Estimates, from a fitted model

Columns: ML-estimated fundamental band gap [electron-volts]; ML-estimated hardness H [GPa]; ML-estimated bulk modulus B [gigapascals]; ML-estimated polycrystalline shear modulus [GPa]; ML-estimated thermal conductivity [W m⁻¹ K⁻¹]
CaHg2P2: 0.92, 2.14, 57, 29, 2.16
Al3SbAs2: 1.76, 5.1, 69, 39, 24.7
TlIn0.01Ga0.99S2: 2.73, 1.13, 33.8, 16, 0.89
Br3N: 2.75, 0.56, 8.0, 5.0, 1.33
K2CuBr4: 1.70, 0.69, 15.1, 6.2, 1.01
Zr0.7Hf0.3O2: 5.13, 10.4, 178, 100, 4.87
KTa3Se1.92S0.08O12: 3.99, 5.2, 64, 38, 2.05
Cs2KInCl6: 4.83, 0.77, 18.3, 9, 0.73
Al0.05Cd0.93Sb0.07Te0.95: 1.43, 1.02, 40.9, 14, 1.67
ZnAg2GeSe2S2: 2.04, 2.20, 55, 18, 0.482
K3Li4B7O14: 6.66, 3.83, 42.2, 23, 2.38
Be2Si0.94Ge0.06Se4: 2.80, 4.55, 61, 33, 5.8
Pr3Os0.03Ir0.97O7: 0.50, 8.8, 142, 59, 2.49
As0.3P0.7: 0.18, 4.07, 29.3, 23, 13.7
RbB(GeO3)2: 5.13, 7.9, 83, 46, 2.62
CsIn0.7Al0.3S2: 3.44, 1.36, 22.3, 10, 0.79